compound; space group; theory; result
V30Fe3Sn5Ru2; Pmc21; ML-r2SCAN meta-GGA; plasma frequency 1.75 eV
Mn2VTe4; C2/m; ML-r2SCAN+rVV10; plasma frequency 2.31 eV
Rh6Zn5Sn; Cmmm; ML-r2SCAN meta-GGA; plasma frequency 5.84 eV
Sr2VAu3As4; P-4m2; ML-r2SCAN meta-GGA; plasma frequency 3.10 eV
HfTaZn2; Fm-3m; ML-r2SCAN meta-GGA; plasma frequency 4.04 eV
Ti3Mg2Ir; P4/mmm; ML-r2SCAN meta-GGA; plasma frequency 2.63 eV
Sc2FeRu2Si3Ge2; Pbam; ML-r2SCAN meta-GGA; plasma frequency 1.97 eV
Bi2RbLaS4; P2/m; ML-r2SCAN+rVV10; plasma frequency 3.12 eV
YNb2Al5; Immm; ML-r2SCAN meta-GGA; plasma frequency 3.67 eV
Al3IrCu2In3; P-62m; ML-r2SCAN meta-GGA; plasma frequency 5.15 eV
Ti5Ru6Ga; Immm; ML-r2SCAN meta-GGA; plasma frequency 3.51 eV
SrCa2In2Si2; R-3m; ML-r2SCAN+rVV10; plasma frequency 2.42 eV
NiPt2Se4; Imma; ML-r2SCAN meta-GGA; plasma frequency 2.64 eV
HfRu4Al3; P4/mmm; ML-r2SCAN meta-GGA; plasma frequency 5.32 eV
Ag3Mg3PdO8; C2/m; ML-r2SCAN+U; plasma frequency 1.40 eV
La3Ag4In7; P-6m2; ML-r2SCAN meta-GGA; plasma frequency 2.90 eV
LiMg2O4; Fd-3m; ML-r2SCAN, from the Fermi surface; mean plasma frequency 1.91 eV
La2Pd4AlGe3; P-4m2; ML-r2SCAN meta-GGA; plasma frequency 4.27 eV
Sr3Ni2Cu9; Immm; ML-r2SCAN meta-GGA; plasma frequency 3.80 eV
Ta4Ru5Ga; P4/mmm; ML-r2SCAN meta-GGA; plasma frequency 4.07 eV
MgCoPtGa; F-43m; ML-r2SCAN meta-GGA; plasma frequency 4.48 eV
CaZn2Al5; Immm; ML-r2SCAN meta-GGA; plasma frequency 5.34 eV
BiMoSe; Pmn21; ML-r2SCAN meta-GGA; plasma frequency 2.77 eV
Y2Mg4CoRh; P4/m; ML-r2SCAN meta-GGA; plasma frequency 2.62 eV